ML estimates for real and hypothetical materials.

Calculations on substitutional Ge on the As site (Ge_As) in Al5As3Te3 in Pmm2 (in the growth limit that most favours this defect) with ML-r2SCAN with HSE06 band edges (remark: further charges may be stable) yield a formation energy with Fermi level in mid gap of 0.4 eV. With an ML model of the study of a defect (r2SCAN, against HSE06's band edges), we obtain for interstitial H (H_i) in hexagonal strontium aluminate in P6_3 (remark: further charges may be stable) a defect's formation energy in mid-gap, under the growth that favours it of 1.0 eV. Calculations on a vacant K site (Va_K) in KDyTe2 in R-3m (in the growth limit that most favours this defect) with ML-r2SCAN with HSE06 band edges (remark: further charges may be stable) yield a formation energy with Fermi level in mid gap of 0.0 eV. With ML-r2SCAN+rVV10 with HSE06 band edges, we obtain for a vacant Bi site (Va_Bi) in YBiSe3 in P2_1/m (in the growth limit that most favours this defect) (remark: further charges may be stable) a formation energy with Fermi level in mid gap of 1.3 eV. Calculations on a vacant Zn site (Va_Zn) in Hg2ZnS3 in Imm2 (in the growth limit that most favours this defect) with ML-r2SCAN+rVV10 with HSE06 band edges (remark: further charges may be stable) yield a formation energy with Fermi level in mid gap of 1.5 eV. Calculations on Be on Ba's site in Ba3ZnPtO6 in R-3c (in the growth that favours it most) with ML-r2SCAN with HSE06 band edges (remark: further charges may be stable) yield a formation energy with Fermi level in mid gap of 2.5 eV. Calculations on Nd on K's site in KNb3O8 in Cmcm (in the growth that favours it most) with ML-r2SCAN with HSE06 band edges (remark: further charges may be stable) yield a formation energy with Fermi level in mid gap of -2.4 eV. With ML-r2SCAN with HSE06 band edges, we obtain for substitutional N on the O site (N_O) in Ca4Cd4SeO7 in Cm (in the growth limit that most favours this defect) (remark: further charges may be stable) a formation energy with Fermi level in mid gap of 3.6 eV. Calculations on substitutional Mn on the Sn site (Mn_Sn) in Sr2SnSe4 in Ama2 (in the growth limit that most favours this defect) with ML-r2SCAN+rVV10 with HSE06 band edges (remark: further charges may be stable) yield a formation energy with Fermi level in mid gap of 1.2 eV. With ML-r2SCAN+rVV10 with HSE06 band edges, we obtain for substitutional Sc on the P site (Sc_P) in SrIn2P2 in P6_3/mmc (in the growth limit that most favours this defect) (remark: further charges may be stable) a formation energy with Fermi level in mid gap of 2.7 eV. Calculations on substitutional O on the Se site (O_Se) in CdGa4Sb4Se in R3m (in the growth limit that most favours this defect) with ML-r2SCAN+rVV10 with HSE06 band edges (remark: further charges may be stable) yield a formation energy with Fermi level in mid gap of 1.2 eV. With ML-r2SCAN+rVV10 with HSE06 band edges, we obtain for Br on Se's site in Ca2SiSe4 in Pnma (in the growth that favours it most) (remark: further charges may be stable) a formation energy with Fermi level in mid gap of 1.1 eV. With an ML model of the study of a defect (r2SCAN, against HSE06's band edges), we obtain for substitutional Mg on the Ga site (Mg_Ga) in Sr5Ga6O14 in P2_1/c (remark: further charges may be stable) a defect's formation energy in mid-gap, under the growth that favours it of 0.5 eV. With ML-r2SCAN+rVV10 with HSE06 band edges, we obtain for S vacancy in Hg3MgS4 in I-42m (in the growth that favours it most) (remark: further charges may be stable) a formation energy with Fermi level in mid gap of 0.8 eV. Calculations on interstitial K in KLi2Zn3Sb3 in R-3m (in the growth that favours it most) with ML-r2SCAN+rVV10 with HSE06 band edges (remark: further charges may be stable) yield a formation energy with Fermi level in mid gap of 2.2 eV. With ML-r2SCAN with HSE06 band edges, we obtain for C on P's site in SrGe2P2 in P42mc (in the growth that favours it most) (remark: further charges may be stable) a formation energy with Fermi level in mid gap of 2.7 eV.